formula	space group	case	theory	result
MgBeSiO4	Cmcm	-	ML-r2SCAN meta-GGA	isotopically pure average lattice thermal conductivity at 300 K (r2SCAN, BTE) 31.2 W m⁻¹ K⁻¹
HfZn₁₆P₁₈Se₃N₄₀	P2₁	-	ML-r2SCAN meta-GGA	isotopically pure average lattice thermal conductivity at 300 K (r2SCAN, BTE) 14.4 W m⁻¹ K⁻¹
Na₂GaReO₆	P2₁/c	at 300 K	ML-r2SCAN meta-GGA	kL (no isotope scattering) 3.8 W m⁻¹ K⁻¹
Rb₃NaFeIrO₇	P1̄	-	ML-r2SCAN meta-GGA	isotopically pure average lattice thermal conductivity at 300 K (r2SCAN, BTE) 1.51 W m⁻¹ K⁻¹
LiAgIn2Te4	I-4	-	ML-r2SCAN+rVV10	isotopically pure average lattice thermal conductivity at 300 K (r2SCAN, BTE) 2.32 W m⁻¹ K⁻¹
Ho₉Cu₃GeP₂S₂₁	P1̄	at 300 K	ML-r2SCAN+rVV10	kL (no isotope scattering) 1.05 W m⁻¹ K⁻¹
Rb6ZnAs2Te	R-3m	-	ML-r2SCAN meta-GGA	isotopically pure average lattice thermal conductivity at 300 K (r2SCAN, BTE) 0.56 W m⁻¹ K⁻¹
Sr5Pt2O9	P321	at 300 K	ML-r2SCAN meta-GGA	kL (no isotope scattering) 2.23 W m⁻¹ K⁻¹
K₂Li₂TiO₄	P1̄	temperature: 300	ML-r2SCAN meta-GGA	isotopically pure average lattice thermal conductivity at 300 K (r2SCAN, BTE) 1.53 W m⁻¹ K⁻¹
FrYbO₂	R3̄m	at 300 K	ML-r2SCAN meta-GGA	kL (no isotope scattering) 6.8 W m⁻¹ K⁻¹
Ca₂HfZrAl₄O₁₂	R3̄	-	ML-r2SCAN meta-GGA	isotopically pure average lattice thermal conductivity at 300 K (r2SCAN, BTE) 6.1 W m⁻¹ K⁻¹
Nd₂SnS₅	Pbam	at 300 K	ML-r2SCAN meta-GGA	kL (no isotope scattering) 2.89 W m⁻¹ K⁻¹
AgZn₂AlSe₄	I4̄	temperature: 300	ML-r2SCAN+rVV10	isotopically pure average lattice thermal conductivity at 300 K (r2SCAN, BTE) 2.70 W m⁻¹ K⁻¹
Rb6MnS4	P63mc	at 300 K	ML-r2SCAN+rVV10	kL (no isotope scattering) 0.91 W m⁻¹ K⁻¹
Cu₄HgZnGe₂S₈	P1̄	at 300 K	ML-r2SCAN meta-GGA	kL (no isotope scattering) 1.82 W m⁻¹ K⁻¹
LaZnO₂	R3̄m	at 300 K	ML-r2SCAN meta-GGA	kL (no isotope scattering) 7.8 W m⁻¹ K⁻¹
Sr₃GeO	Imma	temperature: 300	ML-r2SCAN meta-GGA	isotopically pure average lattice thermal conductivity at 300 K (r2SCAN, BTE) 2.02 W m⁻¹ K⁻¹
HgTiTeO6	P312	-	ML-r2SCAN meta-GGA	isotopically pure average lattice thermal conductivity at 300 K (r2SCAN, BTE) 3.4 W m⁻¹ K⁻¹
Na₂ZnGeO₄	Pc	at 300 K	ML-r2SCAN meta-GGA	kL (no isotope scattering) 6.6 W m⁻¹ K⁻¹
Ba₃Sb₆Si₄O₂₆	P6̄2m	at 300 K	ML-r2SCAN meta-GGA	kL (no isotope scattering) 4.2 W m⁻¹ K⁻¹
K₂AlP₂S₇	C2/m	at 300 K	ML-r2SCAN+rVV10	kL (no isotope scattering) 0.76 W m⁻¹ K⁻¹
GaAl₂Te₃	C2/m	-	ML-r2SCAN+rVV10	isotopically pure average lattice thermal conductivity at 300 K (r2SCAN, BTE) 6.0 W m⁻¹ K⁻¹
LiNpPaAgS₆	R3	at 300 K	ML-r2SCAN meta-GGA	kL (no isotope scattering) 1.38 W m⁻¹ K⁻¹
Na₂BiSbO₆	P2₁/c	-	ML-r2SCAN meta-GGA	isotopically pure average lattice thermal conductivity at 300 K (r2SCAN, BTE) 4.5 W m⁻¹ K⁻¹
BaCaCr2Sb2O12	P21	at 300 K	ML-r2SCAN meta-GGA	kL (no isotope scattering) 2.24 W m⁻¹ K⁻¹
K5CeCu2S31	P63/mmc	temperature: 300	ML-r2SCAN+rVV10	isotopically pure average lattice thermal conductivity at 300 K (r2SCAN, BTE) 0.41 W m⁻¹ K⁻¹
Gd₂PdO₅	Cmcm	at 300 K	ML-r2SCAN meta-GGA	kL (no isotope scattering) 8.2 W m⁻¹ K⁻¹
Ca₃SbN	P6₃/mmc	-	ML-r2SCAN meta-GGA	isotopically pure average lattice thermal conductivity at 300 K (r2SCAN, BTE) 4.5 W m⁻¹ K⁻¹
Sr2RuO5	C2	-	ML-r2SCAN meta-GGA	isotopically pure average lattice thermal conductivity at 300 K (r2SCAN, BTE) 2.30 W m⁻¹ K⁻¹
Si₄₁C₃₉	P4̄	temperature: 300	ML-r2SCAN meta-GGA	isotopically pure average lattice thermal conductivity at 300 K (r2SCAN, BTE) 274 W m⁻¹ K⁻¹
Zn₂Au₂O₃	P1̄	-	ML-r2SCAN meta-GGA	isotopically pure average lattice thermal conductivity at 300 K (r2SCAN, BTE) 5.2 W m⁻¹ K⁻¹
Ba₂LaMnS₅	Cmc2₁	at 300 K	ML-r2SCAN+rVV10	kL (no isotope scattering) 1.39 W m⁻¹ K⁻¹